Estimates for ideal, clean interfaces

* P63/mmc Re(0001) on P63mc BeO(0001)A: ML-r²SCAN+rVV10 (remark: this method failed a lab check: work of separation) work of separation W_sep 2.15 J/m²
* MoP(10-10)/CoGa3(001) stack: ML-r²SCAN+rVV10 work of separation W_sep 2.87 J/m²
* bcc W(110)/Ni2Si(101) stack: ML-r²SCAN+rVV10 work of separation W_sep 4.85 J/m²
* WB2(0001)/NdHg(100) stack: ML-r²SCAN+rVV10 work of separation W_sep 3.54 J/m²
* TiAl(001)/ZnSe(110) stack: ML-r²SCAN+rVV10 (remark: this method failed a lab check: work of separation) work of separation W_sep 2.67 J/m²
* ZnO(0001)B/hexagonal MoTe2(0001) stack: ML-r²SCAN+rVV10 work of separation W_sep 0.65 J/m²
* Tb(10-10)/SrMg(100) stack: ML-r²SCAN+rVV10 work of separation W_sep 1.76 J/m²
* P21/m TaS3(10-2) on P63/mmc Al5C3N(0001): ML-r²SCAN+rVV10 (remark: this method failed a lab check: work of separation) work of separation W_sep 0.37 J/m²
* Cu3Au(111) on ZnTiO3(10−14) (ilmenite structure): ML-r²SCAN+rVV10 (remark: this method failed a lab check: a work of adhesion's change between two substrates) work of separation W_sep 0.94 J/m²
* CoSn(0001)/HfW2(111) stack: ML-r²SCAN+rVV10 work of separation W_sep 5.36 J/m²
* Cmcm SrSn(010) on P4/mmm NbRu(101): ML-r²SCAN+rVV10 work of separation W_sep 2 J/m²
* R-3m LaSb5O12(10-14) on Pnma GeS(001): ML-r²SCAN+rVV10 work of separation W_sep 1.18 J/m²
* Ba(110) deposited on C40-type VSi2(11−21): ML-r²SCAN+rVV10 (remark: this method has passed no lab check, and failed one on pairs that react) work of separation W_sep 1.74 J/m²
* Im-3m W(100) on R-3m CuAlO2(01-12): ML-r²SCAN+rVV10 (remark: this method failed a lab check: work of separation) work of separation W_sep 2.23 J/m²
* P4/mmm CoPt(001) on Fm-3m Al(110): ML-r²SCAN+rVV10 work of separation W_sep 4.98 J/m²
* AlB2-type YSi2(10-11)/TaIr3(100) stack: ML-r²SCAN+rVV10 work of separation W_sep 4.8 J/m²
* HfRu(110)/YGe3(010) stack: ML-r²SCAN+rVV10 work of separation W_sep 3.78 J/m²
* Fm-3m TiN(100) on Pm-3m LiTl(110): ML-r²SCAN+rVV10 work of separation W_sep 1.04 J/m²
* Cu(111) deposited on rock salt-type NbN(001): ML-r²SCAN+rVV10 (remark: this method has passed no lab check, and failed one on pairs that react) work of separation W_sep 2.11 J/m²
* Pnma BaCeO3(001) on P42/mnm MgF2(100): ML-r²SCAN+rVV10 work of separation W_sep 1.07 J/m²
* InF3(0001)/ThO2(111) stack: ML-r²SCAN+rVV10 work of separation W_sep 1.11 J/m²
* CaTi2O4(010)/PrB6(111) stack: ML-r²SCAN+rVV10 work of separation W_sep 1.78 J/m²
* P4/nmm BiOF(001) on I4/mmm Sr3Ti2O7(001): ML-r²SCAN+rVV10 work of separation W_sep 1 J/m²
* TaB(010)/MgGeN2(100) stack: ML-r²SCAN+rVV10 (remark: this method failed a lab check: work of separation) work of separation W_sep 3.46 J/m²